# Values estimated by a neural network for possibly hypothetical materials

monoclinic copper disulfide in P2/m; ML-HSE; estimated VBM–CBM gap 0.00 eV
tetragonal Ge1 Te3 in P4/nmm; ML-HSE; estimated VBM–CBM gap 0.00 eV